Estimates from a network trained on simulations for real and hypothetical materials:

With ML-r2SCAN+rVV10 with HSE06 band edges, we obtain for monolayer α-In2Se3 (tetrahedral In down) on Pb(100) (remark: this method failed a lab check) an n-type Schottky barrier height of 0.2 eV.

Calculations on 1L-ZrNCl in contact with ZrC (100) with ML-r2SCAN+rVV10 with HSE06 band edges (remark: this method failed a lab check) yield an n-type Schottky barrier height of 0.1 eV.

Calculations on 1L-WSSe (S side down) in contact with PtTe with ML-r2SCAN+rVV10 with HSE06 band edges (remark: this method failed a lab check) yield an n-type Schottky barrier height of 0.8 eV.

Calculations on 1L-Bi2Se3 in contact with Zn (0001) with ML-r2SCAN+rVV10 with HSE06 band edges (remark: this method failed a lab check) yield an n-type Schottky barrier height of -0.8 eV.

Calculations on 1L-Bi2Te3 in contact with Ru (10-11) with ML-r2SCAN+rVV10 with HSE06 band edges (remark: this method failed a lab check) yield an n-type Schottky barrier height of -0.6 eV.

Calculations on 1L-SnS in contact with TaS2 with ML-r2SCAN+rVV10 with HSE06 band edges (remark: this method failed a lab check) yield an n-type Schottky barrier height of 1.9 eV.

Calculations on 1L-ZrSe2 in contact with Pt3Sn (111) with ML-r2SCAN+rVV10 with HSE06 band edges (remark: this method failed a lab check) yield an n-type Schottky barrier height of 0.3 eV.

Calculations on 1L-MoSSe (Se side down) in contact with Ta2Se with ML-r2SCAN+rVV10 with HSE06 band edges (remark: this method failed a lab check) yield an n-type Schottky barrier height of 0.4 eV.

Calculations on 1L-GaS in contact with Rh (111) with ML-r2SCAN+rVV10 with HSE06 band edges (remark: this method failed a lab check) yield an n-type Schottky barrier height of 1.0 eV.

Calculations on 1L-GaSe in contact with Ag (100) with ML-r2SCAN+rVV10 with HSE06 band edges (remark: this method failed a lab check) yield an n-type Schottky barrier height of 0.6 eV.

With ML-r2SCAN+rVV10 with HSE06 band edges, we obtain for 1L-GeSe in contact with TiS2 (remark: this method failed a lab check) an n-type Schottky barrier height of 1.8 eV.

Calculations on 1L-ZrSe2 in contact with HfSiS with ML-r2SCAN+rVV10 with HSE06 band edges (remark: this method failed a lab check) yield an n-type Schottky barrier height of 0.2 eV.